Task: estimate the ML-r2SCAN result for SiGe(001) with a MgB2 overlayer.
Answer: interfacial energy 0.93 J/m²